Surrogate-model predictions

| Crystal | Theory | Remark | Result |
|---|---|---|---|
| AgMg(110)/B-terminated aluminium diboride-type VB₂(0001) | estimated r²SCAN+rVV10 | this method has passed no lab check, and failed one on pairs that react | work of separation (WoS) 2.74 J m-2 |
| Im-3m V(100) on Pm-3m YbIn(110) | estimated r²SCAN+rVV10 | - | work of interfacial separation 2.5 J m-2 |
| Pm3̄m PrCd(110)/Pm3̄m LaSn₃(110) interface | estimated r²SCAN+rVV10 | - | work of interfacial separation 1.79 J m-2 |
| P6/mmm TaB₂(101̄2)/F4̄3m BP(100) interface | estimated r²SCAN+rVV10 | this method failed a lab check: work of separation | work of interfacial separation 3.56 J m-2 |
| Imm2 Cu₂GeTe₃(010)/Pm3̄n V₃Sb(110) interface | estimated r²SCAN+rVV10 | - | work of interfacial separation 3.25 J m-2 |
| Fm3̄m Co(110)/I4/mmm Pt₂Si(101) interface | estimated r²SCAN+rVV10 | - | work of interfacial separation 3.79 J m-2 |
| Fd3̄m ZnFe₂O₄(100)/Pa3̄ RuSe₂(100) interface | estimated r²SCAN+rVV10 | - | work of interfacial separation 1.76 J m-2 |
| Ibam Ti₆Ge₅(010)/P3̄m1 CaZn₂P₂(101̄1) interface | estimated r²SCAN+rVV10 | this method failed a lab check: work of separation | work of interfacial separation 1.16 J m-2 |